Estimated by a model fitted to DFT

[ML-HSE06] rutile GeO2, potassium at a germanium site paired with selenium in place of one oxygen atom: neutral-state association energy = 2.83 eV
[ML-predicted HSE06] cubic Y2O3, Sr on Y's site next to interstitial Na: binding energy associated with Sr_Y(-1) + Na_i(+1) → Sr_Y–Na_i(0) = 0.37 eV
[ML-estimated HSE06] crystalline InGaZnO4, with Ga and Zn ordered in rows, Sc_In-Fe_i complex: binding energy (positive if they attract) (Sc_In(0) + Fe_i(+2) → Sc_In–Fe_i(+2)) = 0.24 eV
[surrogate HSE06] bulk 2H-MoS2, nearest-neighbor pair of a Ti atom occupying a Mo site and a Ge_Mo substitution: binding energy (positive if they attract) (Ge_Mo(-1) + Ti_Mo(-1) → Ge_Mo–Ti_Mo(-2)) = -0.08 eV
[surrogate HSE06] β-Ga2O3, N interstitial beside Zr on the Ga site: complex binding energy with E_F at the host's own trapped hole's level = -0.98 eV
[estimated HSE06] ferroelectric orthorhombic hafnium(IV) oxide, complex formed by vanadium at an interstitial site and a hafnium vacancy: binding energy E_b ((V(Hf)-vanadium(i))^5- from V(Hf)^4- + vanadium(i)^-, energy released on pairing) = 0.61 eV
[surrogate HSE06] zinc-blende GaAs, interstitial Cr next to interstitial Fe: binding energy associated with Cr_i(+1) + Fe_i(0) → Cr_i–Fe_i(+1) = 0.41 eV
[estimated HSE06] CuAu-I ordered InGaAs2 (P-4m2), complex of the Ge-on-Ga substitution and a single Al atom replacing Ga at nearest-neighbour separation, an ordered alloy: binding energy associated with Al_Ga(0) + Ge_Ga(+1) → Al_Ga–Ge_Ga(+1) = -0.03 eV
[ML-predicted HSE06] anatase TiO2, W_Ti substitution paired with a carbon interstitial: binding energy associated with W_Ti(0) + C_i(-1) → W_Ti–C_i(-1) = 0.81 eV
[surrogate HSE06] alpha-SnO (P4/nmm), Al on Sn's site next to Ba on Sn's site: binding energy of the complex formed via Al_Sn(+1) + Ba_Sn(0) → Al_Sn–Ba_Sn(+1) = 0.27 eV
[ML-predicted HSE06] α-quartz SiO2, fluorine replacing an oxygen atom next to a Na_i interstitial: binding energy (positive if they attract) (Fermi level at mid-gap) = -0.87 eV
[ML-estimated HSE06] bulk 2H-WSe2, first-neighbour pair formed by substitutional Mo on the W site and Ta substituting for W: binding energy at E_F = mid-gap = -0.16 eV
[ML-HSE06] tetragonal SrTiO3, Ca on Sr's site next to a vacancy of Sr: Fermi-level-dependent binding energy at the host's own trapped hole's level = 0.15 eV
[ML-HSE06] HfZrO4 (Pc), Ga substituting for Hf beside As at an O site, an ordered alloy: neutral-state association energy = 3.07 eV
[estimated HSE06] α-Al2O3, nearest-neighbor pair of Sn replacing an Al atom and substitutional La on the Al sublattice: energy released by the reaction La_Al(+1) + Sn_Al(+1) → La_Al–Sn_Al(+2) = -0.07 eV
[surrogate HSE06] zinc-blende ZnSe, nearest-neighbor pair of a missing selenium atom and silicon in place of one zinc atom: binding energy (Fermi level at the conduction band's bottom) = 1.51 eV
[surrogate DFT-HSE06] Ge, substitutional Al dopant complexed with a substitutional vanadium dopant: binding energy Eb for Al_Ge′ + vanadium_Ge^{•} → (Al_Ge-vanadium_Ge)^{×} (isolated defects minus complex) = 0.47 eV
[ML-predicted HSE06] rock-salt MgO, Be occupying one Mg site directly beside a single Ga atom replacing O: binding energy (positive if they attract) (Be_Mg(0) + Ga_O(+1) → Be_Mg–Ga_O(+1)) = 2.08 eV
[surrogate HSE06] orthorhombic Si2N2O, Se substituting for O adjacent to the C_O substitutional defect: Fermi-level-dependent binding energy at the valence band's top = 0.83 eV
[ML-estimated HSE06] zinc-blende InP, complex of one Cr atom in an interstitial position and the Ti-on-In substitution at nearest-neighbour separation: stabilization energy of the pair in Ti_In(0) + Cr_i(+1) → Ti_In–Cr_i(+1) = 0.52 eV
[ML-predicted HSE06] zinc-blende GaP (F-43m), Cl on P's site next to Ge on Ga's site: binding energy of the +2 complex = -0.18 eV
[surrogate HSE06] silicon, interstitial Cl next to interstitial Cr: pair binding energy at total charge +2 = 0.14 eV
[ML-HSE06] monoclinic ZrO2, substitutional W on the Zr sublattice paired with interstitial F: pair binding energy (W_Zr(+2) + F_i(0) → W_Zr–F_i(+2)) = -0.01 eV
[ML-HSE06] 3C-SiC, In occupying one Si site next to Cl on the C sublattice: energy released by the reaction Cl_C(+2) + In_Si(-1) → Cl_C–In_Si(+1) = 1.63 eV